LiAlB14 [Imma]
functional: ML-DFT (r2SCAN)
vibrational free energy (200 K): 118.4 meV/atom